Properties predicted by machine learning (not first-principles results)

Formula, Method, Remark, Predicted optical band gap (Tauc) [eV]
amorphous HfO₂-TiO₂-Al₂O₃ (molar ratio 53.9:42.5:3.6), ML-r2SCAN with HSE06's shift, a learned potential made the glass; this method failed a lab check, 4.24
amorphous Te₇₉Ge₁₇In₄, ML-r2SCAN with HSE06's shift, a learned potential made the glass; this method failed a lab check, 0.61
amorphous Se₄₆Al₃₀Mg₂₄, ML-r2SCAN with HSE06's shift, a learned potential made the glass; this method failed a lab check, 2.92
amorphous Bi₀.₉₃Mg₀.₀₇O₀.₅₉N₀.₅₉, ML-r2SCAN with HSE06's shift, a learned potential made the glass; this method failed a lab check, 1.98
amorphous Te₄₀Ge₂₇Sb₂₀Se₁₃, ML-r2SCAN with HSE06's shift, a learned potential made the glass; this method failed a lab check, 0.56
amorphous Hf84Sc14Si2 oxide, ML-r2SCAN with HSE06's shift, a learned potential made the glass; this method failed a lab check, 5.49
amorphous Al47Si45Ti8 oxide, ML-r2SCAN with HSE06's shift, a learned potential made the glass; this method failed a lab check, 4.47
amorphous Ge₅₇In₄₃, ML-r2SCAN with HSE06's shift, a learned potential made the glass; this method failed a lab check, 0.33
amorphous TiO₂-La₂O₃ (molar ratio 94.2:5.8), ML-r2SCAN with HSE06's shift, a learned potential made the glass; this method failed a lab check, 4.07
amorphous Sb₆₈Te₂₇S₅, ML-r2SCAN with HSE06's shift, a learned potential made the glass; this method failed a lab check, 0.30
amorphous B₂O₃-ZrO₂-La₂O₃ (molar ratio 68.8:21.4:9.8), ML-r2SCAN with HSE06's shift, a learned potential made the glass; this method failed a lab check, 6.11
amorphous Nb₀.₇₇Y₀.₁₆Ca₀.₀₇O₀.₇₁N₁.₀₂, ML-r2SCAN with HSE06's shift, a learned potential made the glass; this method failed a lab check, 2.91
amorphous HfO₂-B₂O₃ (molar ratio 70.1:29.9), ML-r2SCAN with HSE06's shift, a learned potential made the glass; this method failed a lab check, 5.87
amorphous S₅₇Ag₃₂Te₁₁, ML-r2SCAN with HSE06's shift, a learned potential made the glass; this method failed a lab check, 1.02
amorphous Se₅₇Si₂₀In₁₈Ge₅, ML-r2SCAN with HSE06's shift, a learned potential made the glass; this method failed a lab check, 1.49
amorphous Te₄₃Se₃₂As₂₅, ML-r2SCAN with HSE06's shift, a learned potential made the glass; this method failed a lab check, 0.86
amorphous Se₄₉Ge₄₄In₇, ML-r2SCAN with HSE06's shift, a learned potential made the glass; this method failed a lab check, 0.70
amorphous S₃₈As₂₆Sb₂₆Ga₁₀, ML-r2SCAN with HSE06's shift, a learned potential made the glass; this method failed a lab check, 0.83
amorphous Si11Ge6Se83, ML-r2SCAN with HSE06's shift, a learned potential made the glass; this method failed a lab check, 1.67
amorphous Ge47Mo28Ti25 oxide, ML-r2SCAN with HSE06's shift, a learned potential made the glass; this method failed a lab check, 4.26
amorphous Ta₂O₅-Bi₂O₃-Al₂O₃ (molar ratio 59:35:6), ML-r2SCAN with HSE06's shift, a learned potential made the glass; this method failed a lab check, 4.21
amorphous Ta₂O₅-HfO₂-La₂O₃ (molar ratio 57.6:30.5:11.9), ML-r2SCAN with HSE06's shift, a learned potential made the glass; this method failed a lab check, 4.81
amorphous Sb₃₆Ti₃₅Te₁₈Ag₁₁, ML-r2SCAN with HSE06's shift, a learned potential made the glass; this method failed a lab check, 1.37
amorphous Ta67Ti33 oxide, ML-r2SCAN with HSE06's shift, a learned potential made the glass; this method failed a lab check, 4.33
amorphous Si66Al26Ca8 oxide, ML-r2SCAN with HSE06's shift, a learned potential made the glass; this method failed a lab check, 6.81
amorphous Nb₀.₈₈Ge₀.₁₂O₁.₂₅N₀.₈, ML-r2SCAN with HSE06's shift, a learned potential made the glass; this method failed a lab check, 3.05
amorphous Co53Al37B10 oxynitride with 41% N, ML-r2SCAN with HSE06's shift, a learned potential made the glass; this method failed a lab check, 3.37
amorphous Al₀.₈₁Hf₀.₁₅Si₀.₀₄O₁.₄₁N₀.₁₂, ML-r2SCAN with HSE06's shift, a learned potential made the glass; this method failed a lab check, 5.33
amorphous Si54Ti23B11Se12 oxide, ML-r2SCAN with HSE06's shift, a learned potential made the glass; this method failed a lab check, 4.62
amorphous K₈₁As₁₉, ML-r2SCAN with HSE06's shift, a learned potential made the glass; this method failed a lab check, 1.73
amorphous SiO₂-BaO-ZrO₂ (molar ratio 61:28:11), ML-r2SCAN with HSE06's shift, a learned potential made the glass; this method failed a lab check, 5.89
amorphous Hf43Al32La25 oxide, ML-r2SCAN with HSE06's shift, a learned potential made the glass; this method failed a lab check, 5.69